Compound; Space group; Case; Functional; Defect formation enthalpy ΔH_f [eV]
Al2In4O9; C2/m, no. 12; neutral O monovacancy, μ_O at the O-rich limit; ML-HSE06; 4.05